Surrogate-model predictions for real and hypothetical materials (not first-principles results).

Within ML-r2SCAN meta-GGA, largely disordered Al3Ir/amorphous HfO2, interfacial oxygen 4.5 nm⁻² (remark: a learned potential made the glass) is found to have a work of separation W_sep without relaxation of 3.51 J m-2.
Within ML-r2SCAN+rVV10 with HSE06 band edges, Li in an interstitial position (Li_i) in mercury zinc selenide (HgZn2Se3) (#9) (remark: further charges may be stable) is found to have a trap level Et − Ev (+/0) of 1.47 eV.
Within ML-r2SCAN with HSE06 band edges, GaN(0001) covered by Ca5Sb3 (remark: this method failed a lab check) is found to have an n-type SBH of 0.47 eV.
Ga4Ni3Au3Se5S7 (#5) was studied in ML-r2SCAN meta-GGA, where its mean κ_lat at 300 K with no phonon–isotope scattering (r2SCAN phonon BTE) equals 0.89 W m⁻¹ K⁻¹.
GaIr/amorphous ZrO2 was studied in ML-r2SCAN meta-GGA (remark: a learned potential made the glass; this method failed a lab check), where its EWF equals 4.17 eV.
Be on Cd2SeTe(110) was studied in ML-r2SCAN meta-GGA, where its interfacial energy γ equals 1.58 J m-2.
Within ML-r2SCAN+rVV10, amorphous H0.37Si0.34N0.29 (mass density 2.031 g cm⁻³) (remark: a learned potential made the glass) is found to have an elastic modulus (E) of 70 GPa.
Within ML-r2SCAN+rVV10, strontium magnesium tin telluride (Sr2MgSnTe5) (#36) is found to have a predicted band gap of 0.00 eV.
Na7TlCl8 (Fm-3m) was studied in ML-r2SCAN+rVV10, where its electron effective mass equals 0.93 m_e.
The (100) surface of Zn8Al (I4/mmm) was studied in ML-RPBE, where its energy of hydrogen adsorption with the revised Perdew–Burke–Ernzerhof (RPBE) functional equals 0.38 eV.
Within ML-HSE06 hybrid DFT, lithium uranium iodide (LiUI4) (#12) is found to have a predicted band gap of 1.80 eV.
The (Ru_Rh + Rh_Ru) defect complex in intermetallic RhRu7 (#187) (charge: 0) was studied in ML-r2SCAN meta-GGA, where its formation energy of a pair of neighbouring anti-site defects equals -0.09 eV.
Within ML-r2SCAN+rVV10, amorphous As25Ge12S56Sb7 (remark: a learned potential made the glass) is found to have an elastic modulus (E) of 16.5 GPa.
Within ML-r2SCAN+U, the (11-3) surface of neodymium cobalt platinum oxide (Nd2CoPtO6) (#14) is found to have a surface formation energy of 1.52 J m-2.
Within an ML model of the study of a defect (r2SCAN, against HSE06's band edges), substitutional Zn on the Ag site (Zn_Ag) in Ag2CdSiS4 (#31) (remark: further charges may be stable) is found to have an E_f(defect) at EF = (EV + EC)/2 for the most favorable chemical potentials of 0.66 eV.
Within ML-r2SCAN meta-GGA, Ga2Cu9Au (P4/mmm) is found to have a bulk elastic modulus of 153 GPa.
Within ML-r2SCAN+rVV10 with HSE06 band edges, a Lu-on-Ag antisite defect (Lu_Ag) in lutetium silver magnesium sulfide (LuAgMg2S4) (#65) (remark: further charges may be stable) is found to have a trap level Et − Ev (0/−) of 2.58 eV.
The (010) surface of zinc aluminum phosphide (ZnAlP3) (#34) was studied in ML-r2SCAN meta-GGA, where its surface formation energy equals 0.69 J m-2.
Within ML-r2SCAN meta-GGA, C7RuO16 (#8) is found to have a bulk elastic modulus of 15.1 GPa.
Within ML-r2SCAN+rVV10 with HSE06 band edges, hexagonal Dy(10-10) on an orthorhombic Rb2Se3(010) substrate (remark: this method failed a lab check; 4f levels left out) is found to have an n-type SBH of 0.12 eV.
The (10-1) surface of ordered In0.75Ga0.25NiO3 (#12) was studied in ML-RPBE, where its energy of carbon adsorption with the revised Perdew–Burke–Ernzerhof (RPBE) functional equals 3.20 eV.
Within ML-r2SCAN+rVV10, K3TlNbO3F3 (#161) is found to have an electron effective mass of 1.93 m_e.
Within ML-r2SCAN meta-GGA, rhodium indium germanide (Rh3In3Ge4) (#229) is found to have a formation energy of -0.35 eV/atom.
Within ML-r2SCAN meta-GGA, amorphous As13Se70Sn17 (remark: a learned potential made the glass) is found to have a static dielectric constant ε0 of 12.4.
Within ML-r2SCAN meta-GGA, CsTi2SbO6 (#1) is found to have a clamped-ion dielectric permittivity ε(∞) of 3.81.
Within an ML model of a dielectric-dependent hybrid with spin–orbit coupling, β-Al0.75In0.5Ga0.75O3/β-AlGaO3, coherently strained to (−201)-oriented β-Al0.75In0.25GaO3 (remark: this method failed a lab check) is found to have a valence-band offset (first layer minus the second layer) of 0.49 eV.
Ca4SbNSe (#63) was studied in ML-r2SCAN and r2SCAN+rVV10, where its total (electronic + ionic) dielectric constant equals 18.2.
Within ML-r2SCAN with HSE06 band edges, CoIn3 on c-BN(001) (remark: this method failed a lab check) is found to have an n-type SBH of 3.11 eV.
Within ML-r2SCAN with HSE06 band edges, Sc5Si3 on AlN(0001) (remark: this method failed a lab check) is found to have an n-type SBH of 2.16 eV.
Within ML-r2SCAN meta-GGA, intermetallic Pd8Be7 (#221) is found to have a bulk elastic modulus of 185 GPa.
zirconium tin oxide (Zr3SnO8) (#115) was studied in ML-r2SCAN meta-GGA, where its electron effective mass equals 0.91 m_e.
scandium in copper at 700 K was studied in ML-r2SCAN meta-GGA, where its Gibbs free energy of grain boundary segregation equals -0.80 eV.